# Predictions of a model fitted to DFT for materials that may not exist

ML-r²SCAN with hybrid band edges predicts that a GaN channel with an amorphous B$_{0.8}$Ti$_{0.2}$O$_{1.6}$ dielectric (remark: a learned potential made the glass; this method failed a lab check) has an electron barrier of 2.4 eV.